ML estimates (not simulated directly):

When MgAl2O(BO3)2 (R-3c, no. 167) is calculated with ML-r2SCAN, the Poisson coefficient is 0.32.
When Sr2SnPd3Ga4 (P-4m2, no. 115) is calculated with ML-r2SCAN, the Poisson coefficient is 0.37.
We ran ML-r2SCAN+rVV10 on S2H10Ce2Cl10Ba2 (P3, no. 143) and found that its Poisson coefficient is 0.33.
When Hf2Li3Mg (R-3m, no. 166) is calculated with ML-r2SCAN, the Poisson coefficient is 0.22.
When Ca3Co2Ga4 (C2/m, no. 12) is calculated with ML-r2SCAN, the Poisson coefficient is 0.25.
We ran ML-r2SCAN on Tm2OSe2 (P21/c, no. 14) and found that its Poisson coefficient is 0.30.
We ran ML-r2SCAN on Zr2Co3Sn2 (R3m, no. 160) and found that its Poisson coefficient is 0.27.
When Fe2TePCl14 (Imm2) is calculated with ML-r2SCAN+U+rVV10, the Poisson coefficient is 0.28.
When CoPtAl2 (Fm-3m, no. 225) is calculated with ML-r2SCAN, the Poisson coefficient is 0.29.
When AuIn7Nb8F48 (R-3) is calculated with ML-r2SCAN, the Poisson coefficient is 0.30.
When SrSb3Se6 (P21/m, no. 11) is calculated with ML-r2SCAN+rVV10, the Poisson coefficient is 0.33.
When Ba2Sm2O5 (P21/c, no. 14) is calculated with ML-r2SCAN, the Poisson coefficient is 0.31.
When K2In3 (I4/mmm, no. 139) is calculated with ML-r2SCAN, the Poisson coefficient is 0.23.
When CaBr2 (R-3m, no. 166) is calculated with ML-r2SCAN+rVV10, the Poisson coefficient is 0.28.
When ordered Zn2.5Cd1.5P5 (Cm, no. 8) is calculated with ML-r2SCAN, the Poisson coefficient is 0.27.
When PtZrTh4 (F222, no. 22) is calculated with ML-r2SCAN, the Poisson coefficient is 0.34.
We ran ML-r2SCAN on La2YSn2 (P4/mbm, no. 127) and found that its Poisson coefficient is 0.23.
When Mg3SiNiGe (P21/m) is calculated with ML-r2SCAN, the Poisson coefficient is 0.28.
When InSn3 (P-4m2, no. 115) is calculated with ML-r2SCAN, the Poisson coefficient is 0.37.
When La2Pt2Al (C2/c, no. 15) is calculated with ML-r2SCAN, the Poisson coefficient is 0.35.
We ran ML-r2SCAN on ScPdAl (P63/mmc, no. 194) and found that its Poisson coefficient is 0.33.
We ran ML-r2SCAN on CaSF (C2/m, no. 12) and found that its Poisson coefficient is 0.28.
When ordered HfTe1.5Se0.5 (P-6m2, no. 187) is calculated with ML-r2SCAN+rVV10, the Poisson coefficient is 0.22.
We ran ML-r2SCAN on Ba2AlIr4Ge3 (P-4m2, no. 115) and found that its Poisson coefficient is 0.31.
When MgV2Ge (Cmcm, no. 63) is calculated with ML-r2SCAN, the Poisson coefficient is 0.24.
We ran ML-r2SCAN on Sr4RuPd3 (Pmm2, no. 25) and found that its Poisson coefficient is 0.30.
We ran ML-r2SCAN on LaMnAl10Tl2Pd7 (P4/m) and found that its Poisson coefficient is 0.33.
We ran ML-r2SCAN on TiMn3O8 (Immm) and found that its Poisson coefficient is 0.28.
When Hf4PdCu (Cmmm) is calculated with ML-r2SCAN, the Poisson coefficient is 0.31.
We ran ML-r2SCAN on La2Ir4GeFe3 (P-4m2, no. 115) and found that its Poisson coefficient is 0.36.
When C12H8CuSn5Se2 (P-1, no. 2) is calculated with ML-r2SCAN+rVV10, the Poisson coefficient is 0.27.
We ran ML-r2SCAN on NdLiGa (Pmc21) and found that its Poisson coefficient is 0.26.